Values estimated by a neural network for real and hypothetical materials (not calculations)

The (210) face of MgAuAs [F-43m] was studied in ML-PBEsol, where its surface energy equals 0.67 J/m2.
Within ML-r2SCAN, Ta2Cr3B4 [P21/c] is found to have a formation energy of -0.60 eV/atom.